* monoclinic CaZnOS (space group Pc, no. 7): ML-DFT (r2SCAN) hole mass 1.26 m_e
* triclinic BaSr3Ni4Ge4 (barium strontium nickel germanide) (space group P-1, no. 2), germanium–nickel anti-site defect pair, charge: 0: ML-DFT (r2SCAN) energy to exchange two nearby atoms 1.53 eV
* TiAl(101) on top of fluorite-structured CaF2(110): ML-r²SCAN+rVV10 with HSE06 band edges electron barrier 2.95 eV
* rhombohedral Sr3Rh7Si2 (strontium rhodium silicide) (space group R-3m, no. 166), (0001)-oriented surface: ML-DFT (r2SCAN) adsorption energy of O by r2SCAN -0.74 eV
* NiCr2Se4 (space group C2/m), (111) surface: ML-r²SCAN+rVV10 ionization potential 5.40 eV
* amorphous Hf0.62Mg0.17Zr0.15Si0.06O1.495N0.223: ML-r²SCAN with HSE06's shift (remark: a learned potential made the glass; this method failed a lab check) predicted Tauc gap 4.25 eV
* orthorhombic Ir-Sn compound IrSn3 (space group Pnma, no. 62), tin–iridium anti-site defect pair, charge: 0: ML-DFT (r2SCAN) energy to exchange two nearby atoms 2.75 eV
* Hg2SiTe4 (space group I-42m), neutral Te vacancy, Te-rich: ML-r²SCAN+rVV10 defect formation energy 1.48 eV